Pd3Ni4PmSr6Ba18F8 (space group R3, No. 146) by ML-r²SCAN → bulk modulus 25 GPa
ZrMn2Au2Sc (space group P-3m1, No. 164) by ML-r²SCAN → ρ 10.0 g cm⁻³
Tl2ZrTe3 (space group P21/m) by ML-r2SCAN+rVV10 and r2SCAN → binding energy E_pol of a hole polaron 10.3 meV
ScPd4O (space group Cmmm) by ML-r²SCAN → VLT (10 nm film) 25.1 %
Fe2RhBaO8 (space group P-3, No. 147), at 300 K by ML-r2SCAN+U → median phonon scattering time for heat-carrying modes 4.6 ps
tetragonal TaRu(101)/trigonal SiO2(01-11), lattice match 2 by ML-r2SCAN+rVV10 → minimum distance across the interface d_min 1.98 Å
CdNa2GeS4 (space group I-42m, No. 121) by ML-r²SCAN → m* (hole polaron) 1.84 m_0
Ga4AgCu (space group C2/m, No. 12) by ML-r²SCAN → Im ε_inter at ħω = 0.75 eV 76
C12H14Br4CuF2Ag2 (space group P21/c, No. 14) by ML-r2SCAN+rVV10 → predicted dE_g/d ln V 0.28 eV
Nb4La5B4 (space group Pm, No. 6) by ML-r²SCAN → density of states at the Fermi level 0.70 per eV per atom
CaYAgTe2S (space group Cmcm) by ML-r2SCAN+rVV10 → vib. free energy (50 K) 22.5 meV/atom
PtAg3CoSc5Mg (space group R3m, No. 160) by ML-r²SCAN → R at λ = 650 nm 51.9 %